Machine-learning estimates, not calculations

formula, method, remark, result
cubic ThN(111)/cubic Nb₃Pt(100) junction, estimated r²SCAN+rVV10, -, interface separation energy 3.51 J/m²
P-6m2 WN(10-12) on Fm-3m CaS(100), estimated r²SCAN+rVV10, this method failed a lab check: work of separation, interface separation energy 1.37 J/m²
Ni(111)/Sb₂O₃(100) (valentinite structure), estimated r²SCAN+rVV10, this method failed a lab check: a work of adhesion's change between two substrates, work of interfacial separation per unit area 0.76 J/m²
Ti(0001)/BN(0001) (layered boron nitride structure), estimated r²SCAN+rVV10, this method failed its lab check, work of interfacial separation per unit area 0.76 J/m²